# Predictions of a model fitted to DFT for materials that may not exist (not simulated directly)

Crystal  Symmetry  System  Theory  Ionisation energy [eV]
Sc7Ga8BTe24  C2  (001) facet  ML-r2SCAN meta-GGA  5.43